Estimates, from a fitted model

> what's the room-temperature ML-estimated melting temperature of YO12?
520 K